Rough figures, taken from calculations and perturbed at random.

Our approximate DFT-r2SCAN estimate of the ε(-2/-3) − Ev for the F_i-Ti_Hf complex in monoclinic HfO2 (No. 14) (remark: Ti_Hf–F_i can rearrange into a lower defect) is about 4.40 eV.
Going by approximate DFT-HSE06, the ε(+1/-1) − Ev for the H_i-Mg_Ti complex in rutile TiO2 (No. 136) (remark: sensitive to the host's soft mode; the host may rearrange around Mg_Ti–H_i(+1)) should be 0.05 eV.
Density functional theory with approximate DFT-r2SCAN puts the ε(0/-1) − Ev for the Zr_Al-Zn_Al complex in alpha-Al2O3 (No. 167) at about 5.6 eV.
Property: ε(+6/+4) − Ev; system: the C_O-C_O complex in monoclinic HfO2 (No. 14) (remark: C_O–C_O(+6) may not be converged; C_O–C_O(+4) has rearranged away from the named sites; a level of C_O–C_O may be missing); approximate DFT-r2SCAN value: about 0.69 eV.
Question: For the Va_N-Hf_Si complex in beta-Si3N4 (No. 176), what is the ε(-1/-2) − Ev in approximate DFT-r2SCAN? Answer: about 4.23 eV.
With exchange and correlation described by approximate DFT-r2SCAN, the ε(-1/-2) − Ev for the Va_Al defect in wurtzite AlN (remark: v_Al can rearrange into a lower defect) is about 1.97 eV.
The predicted ε(-1/-2) − Ev for a vanadium substitutional on silicon adjacent to a boron substitutional on silicon in 4H-SiC, using approximate DFT-HSE06, is 2.41 eV.
According to approximate DFT-r2SCAN, the ε(+2/+1) − Ev for the F_i-F_C complex in 4H-SiC equals 1.65 eV.
Within the approximate DFT-HSE06 approximation, the ε(-2/-4) − Ev for the Va_Si-S_O complex in α-quartz SiO2 (remark: S_O–v_Si(-4) may not be converged) takes the value 6.8 eV.
Note that the approximate DFT-HSE06 ε(+1/0) − Ev for the Ti_Al defect in alpha-Al2O3 (No. 167) is about 4.2 eV.
[approximate DFT-r2SCAN] The ε(+1/-1) − Ev for the Te_P-N_P complex in 3C-GaP (remark: the host may rearrange around N_P–Te_P(-1)) is 1.67 eV.
Evaluating the ε(0/-1) − Ev for the Ti_Si-C_N complex in β-Si3N4 with approximate DFT-HSE06 gives about 1.16 eV.
Evaluating the ε(0/-1) − Ev for the Sr_Hf-C_O complex in ordered Hf0.5Zr0.5O2 (No. 7, long-range-ordered alloy) with approximate DFT-HSE06 gives about 3.6 eV.
Property: ε(+1/0) − Ev; system: the In_Ga-Be_Ga complex in β-Ga2O3; approximate DFT-HSE06 value: about 0.84 eV.
With the approximate DFT-HSE06 functional, the ε(+1/-1) − Ev for Ga on Ge's site next to a vacancy of O in rutile GeO2 (P42/mnm) works out to 3.16 eV.
The approximate DFT-HSE06 data give the ε(-1/-2) − Ev for the Va_Si-Sc_Si complex in 4H-SiC (remark: Sc_Si–v_Si(-1) can rearrange into a lower defect; Sc_Si–v_Si(-2) can rearrange into a lower defect; Sc_Si–v_Si can rearrange into a lower defect) as 1.70 eV.
